Crystal, Space group, Case, Functional, Remark, Result
Pr₃Ta₃N₈, P2₁/c, -, ML-r2SCAN, -, shear modulus 102 GPa
Hf7In6, R-3m, (01-18) surface, ML-r2SCAN, -, surface energy 1.42 J/m²
PdRhGeO₆, P4₂nm, -, ML-r2SCAN, -, static dielectric constant 21.5
Ce₂H₄S, R-3m, -, ML-r2SCAN+rVV10, -, hole mass 9.0 m_e
La₃FeSb, P3m1, -, ML-r2SCAN+rVV10, -, predicted band gap 0.00 eV
KNi₄O₈, P2₁/m, -, ML-HSE06, -, electronic permittivity 5.74
Cd₂SeTe (001)–Hf₂Pd interface, -, -, ML-r2SCAN with HSE06 band edges, this method failed a lab check, electron barrier -0.06 eV
Si (100)–WN interface, -, -, ML-r2SCAN, -, interface energy -1.54 J/m²
Ba₂SrGa₂Si₂, Immm, -, ML-r2SCAN, -, plasma frequency 2.25 eV
Sr₂La₁₄CrCu₇O₂₈, P1, temperature: 300 K, ML-r2SCAN, -, isotopically pure lattice thermal conductivity 2.34 W/(m K)
beta-NiH, -, "V_H⁰, H-rich", ML-r2SCAN, -, formation energy 0.21 eV
Pmn2₁ Cu₂MgSiSe₄ (010) covered by Pnma SrZrO₃ (010), -, -, ML-r2SCAN+rVV10, this method failed a lab check, work of separation 0.73 J/m²
CsRb₃Te₂, P-4m2, "Bi_Te, at the chemical potential limit most favorable to the defect", ML-r2SCAN+rVV10 with HSE06 band edges, further charges may be stable, formation energy with Fermi level in mid gap 0.82 eV
I41/amd YSi2(001) on Pnma SrZrO3(010), -, -, ML-r2SCAN+rVV10, this method failed a lab check, work of separation 1.30 J/m²
"non-crystalline SiO₂-Al₂O₃-TiO₂ (18.3 mol% Al₂O₃ and 14.2 mol% TiO₂, balance SiO₂)", -, -, ML-r2SCAN+rVV10, a learned potential made the glass, Young's modulus 79 GPa
Zr₁₂CrAl₅B₆, P-62m, -, ML-PBEsol, -, shear modulus 80 GPa
Cs₇V₇Ag₁₄Sn₂Se₂₂S₈, Ama2, -, ML-r2SCAN, -, electron effective mass 10.6 electron masses
"GaAs₀.₅₆₂₅Sb₀.₄₃₇₅/In₀.₃₁₂₅Al₀.₆₈₇₅P heterojunction, pseudomorphic on InAs(001)", -, -, ML-HSE06 with spin–orbit coupling, this method failed a lab check, electron barrier from the first layer into the second 0.25 eV
non-crystalline Zr₀.₅₅Si₀.₄₅O₁.₆₆N₀.₂₃, -, -, ML-r2SCAN with HSE06's shift, a learned potential made the glass; this method failed a lab check, predicted Tauc gap 4.42 eV
Mg impurity in Cu at T = 600 K, -, -, ML-r2SCAN, -, free energy of segregation to grain boundaries -0.46 eV
Mg2YbIrO6, P-1, -, ML-HSE06, -, predicted band gap 1.20 eV
GaN covered by amorphous Sr₀.₈Y₀.₂Se₁.₁, -, -, ML-r2SCAN with hybrid band edges, a learned potential made the glass; this method failed a lab check, electron barrier 1.07 eV
Ir(111) on YOF(0001) (rhombohedral oxyfluoride structure), -, -, ML-r2SCAN+rVV10, this method failed a lab check, work of separation 0.53 J/m²
MoO₂, P6₃/mmc, (10-13)-oriented surface, ML-r2SCAN+D4, -, ionization energy 5.36 eV
Co₃In, Pmmn, -, ML-HSE06, -, predicted band gap 0.00 eV
CaHfGe2S6, R3, -, ML-r2SCAN+rVV10, -, electron effective mass 1.04 electron masses
ZrS, P63/mmc, "neutral S vacancy, S-rich", ML-r2SCAN, -, formation energy 4.34 eV
In₂SiSe₅, P2₁/c, -, ML-r2SCAN and r2SCAN+rVV10, -, static dielectric constant 11.2
Na₃Li₃BeZn₂F₁₂, C222₁, -, ML-HSE06, -, predicted band gap 7.58 eV
TiGa3 on ZnS(001), -, -, ML-r2SCAN with HSE06 band edges, this method failed a lab check, electron barrier 1.10 eV
Cd₅Si₄As₈P₂, P2₁, "(1 0 0)-oriented surface, from the bulk band edges", ML-HSE06, -, ionization energy 5.26 eV
Na₃Y₃Mn₂Ag₈S₁₆, P1, "V_Y, at the chemical potential limit most favorable to the defect", ML-r2SCAN with HSE06 band edges, further charges may be stable, formation energy with Fermi level in mid gap 1.43 eV